Estimated by a model fitted to DFT

1. polar orthorhombic HfO2 [Pca2_1, #29], Re–Lu defect pair (Re_Hf–Lu_Hf): ML-predicted HSE06 binding energy ((Lu_Hf–Re_Hf)′′′′ from Lu_Hf′ + Re_Hf′′′, energy cost of separating the pair) -0.28 eV
2. β-Si3N4 [P63/m], Li on Si's site next to a vacancy of N: estimated HSE06 binding energy ((Li_Si–V_N)′′ from Li_Si′′′ + V_N•, energy cost of separating the pair) 4.1 eV
3. cubic MgO [Fm-3m, #225], Ni–Li defect pair (Ni_i–Li_Mg): estimated HSE06 binding energy (Fermi energy at the valence band edge, energy cost of separating the pair) 1.62 eV
4. zinc blende CdTe [F-43m, #216], pair made of the vanadium interstitial and the C interstitial: ML-estimated HSE06 binding energy ((C_i–vanadium_i)•• from C_i× + vanadium_i••, energy cost of separating the pair) 0.57 eV